Estimates, from a fitted model

# ML-estimated characteristic Debye temperature [K]; ML-estimated bulk modulus [GPa]; ML-estimated volume per atom [Å³]
GeLaNi2: 243, 90, 18.1
Ir0.9Ru0.1: 405, 340, 14.1
Pr0.4Sm0.6RhIn: 217, 90, 22
PCo4Bi12: 140, 58, 25
Sr2As2H4Se9: 186, 22, 23
Sc0.04V0.96Br5: 122, 9, 31
SrP2Os2: 291, 90, 18.3
Mn2.66B2Ir0.75Rh4.25: 345, 220, 12.2
CeGe12Ti4: 403, 110, 17.2
Ir4Lu5B10: 405, 210, 12.1
Al2SiW5: 401, 260, 14.7
CuLaPO: 346, 110, 16.7
tetragonal In0.96Cd0.04 [No. 139]: 121, 42, 26
tetragonal Nb0.47Ti0.53As [No. 109]: 429, 150, 17.1
Bi2OsDy6: 187, 67, 27
Re2ErSiC: 318, 200, 15.1
Ge2Mo3C: 453, 220, 13.7
OsCsSeBrO5: 168, 21, 20
LaGe2Rh2: 314, 110, 18.4
Cd4Ni7P6: 323, 130, 14.1
CdTiSb: 235, 72, 22
Ag3TaS4: 157, 24, 25
Sr2CuReO6: 324, 130, 12.7
Cr2BaP2: 350, 66, 19.6
CMn6NbO19Ta5: 429, 160, 11.6
Bi6PbSe10: 174, 44, 28
DyRhSi: 333, 130, 17.8
Fe2NdAs2: 285, 80, 17.2
ZnTiSe3 [Pnma]: 227, 41, 22
PdScP: 393, 140, 15.7
Rh0.15Ir0.85 [P63/mmc]: 415, 330, 14.0
AlNbAs2: 384, 110, 18.2